Task: estimate the ML-r2SCAN+rVV10 result for the (11-20) ordered HgTe$_{0.2}$S$_{0.8}$ surface [P3m1, trigonal].
Answer: surface energy 0.3 J/m²